According to ML-r2SCAN, Ti₅Si₉Ni₁₅Pd₆W (#156) has a ρλ along the worst axis of 78 ×10⁻¹⁶ Ω m². At the ML-r2SCAN level, La2Ni2SiC (Immm) shows a ρλ along the worst axis of 37.9 ×10⁻¹⁶ Ω m². At the ML-r2SCAN level, BaRh₂Zn (#51) shows a ρλ along the worst axis of 55 ×10⁻¹⁶ Ω m². At the ML-r2SCAN level, Ag₄Pt₃ (#166) shows a ρλ along the worst axis of 20.1 ×10⁻¹⁶ Ω m². According to ML-r2SCAN, Co₃HgC (#12) has a ρλ along the worst axis of 38.1 ×10⁻¹⁶ Ω m². According to ML-r2SCAN, La₆Rh₂Sn (#71) has a ρλ along the worst axis of 42.7 ×10⁻¹⁶ Ω m². At the ML-r2SCAN level, Pb₇Ga₂ (#162) shows a ρλ along the worst axis of 13.0 ×10⁻¹⁶ Ω m². At the ML-r2SCAN level, La2Ir2Al2C (C2/m) shows a ρλ along the worst axis of 32.9 ×10⁻¹⁶ Ω m². At the ML-r2SCAN+rVV10 level, Ba₆AgS₅ (#12) shows a ρλ along the worst axis of 81 ×10⁻¹⁶ Ω m². At the ML-r2SCAN level, Ta₄RhC₂ (#63) shows a ρλ along the worst axis of 26.4 ×10⁻¹⁶ Ω m². According to ML-r2SCAN, Sr₂RhGaN (#123) has a ρλ along the worst axis of 19.0 ×10⁻¹⁶ Ω m². At the ML-r2SCAN level, La2CdIn3 (Pmm2) shows a ρλ along the worst axis of 33.0 ×10⁻¹⁶ Ω m². According to ML-r2SCAN, Ti₂Mn₃AlPC₃ (#160) has a ρλ along the worst axis of 99 ×10⁻¹⁶ Ω m². At the ML-r2SCAN level, La6Sb5 (P2) shows a ρλ along the worst axis of 46.1 ×10⁻¹⁶ Ω m². According to ML-r2SCAN, La₃Hf₃ScTi₂VRh₃ (#99) has a ρλ along the worst axis of 38.3 ×10⁻¹⁶ Ω m². At the ML-r2SCAN level, Ba₂Sr₂La₅MgZn₂ (#71) shows a ρλ along the worst axis of 63 ×10⁻¹⁶ Ω m². At the ML-r2SCAN level, La₂PtZn₃ (#25) shows a ρλ along the worst axis of 20.8 ×10⁻¹⁶ Ω m². At the ML-r2SCAN level, BaAuGaGe₂ (#119) shows a ρλ along the worst axis of 37.0 ×10⁻¹⁶ Ω m². According to ML-r2SCAN, RhGa₆ (#15) has a ρλ along the worst axis of 20.9 ×10⁻¹⁶ Ω m². According to ML-r2SCAN, YPt₂In (#194) has a ρλ along the worst axis of 16.3 ×10⁻¹⁶ Ω m². According to ML-r2SCAN+rVV10, Ac6Si2SnTe2Se (C2/m) has a ρλ along the worst axis of 238 ×10⁻¹⁶ Ω m². At the ML-r2SCAN level, BaNb₅Ge₂Pt₁₀ (#19) shows a ρλ along the worst axis of 58 ×10⁻¹⁶ Ω m². At the ML-r2SCAN level, Ir₄Sn (#74) shows a ρλ along the worst axis of 24.2 ×10⁻¹⁶ Ω m². According to ML-r2SCAN, Ca₄PdIn (#15) has a ρλ along the worst axis of 38.4 ×10⁻¹⁶ Ω m². According to ML-r2SCAN, Sr₅Au₄Al (#123) has a ρλ along the worst axis of 23.1 ×10⁻¹⁶ Ω m². According to ML-r2SCAN, YZr8Cu4 (I4/mmm) has a ρλ along the worst axis of 27.7 ×10⁻¹⁶ Ω m². At the ML-r2SCAN level, Ca3Ni2Ru2P4 (P-3m1) shows a ρλ along the worst axis of 167 ×10⁻¹⁶ Ω m². According to ML-r2SCAN, Sr₂TiZn₄ (#139) has a ρλ along the worst axis of 72 ×10⁻¹⁶ Ω m². According to ML-r2SCAN, Hf₂Mg₃ (#139) has a ρλ along the worst axis of 36.3 ×10⁻¹⁶ Ω m². According to ML-r2SCAN, Y2Fe4In (R-3m) has a ρλ along the worst axis of 28.3 ×10⁻¹⁶ Ω m². At the ML-r2SCAN level, Ni₄AuBi₂ (#12) shows a ρλ along the worst axis of 21.5 ×10⁻¹⁶ Ω m². According to ML-r2SCAN, TaAg₂Au₈ (#12) has a ρλ along the worst axis of 26.7 ×10⁻¹⁶ Ω m².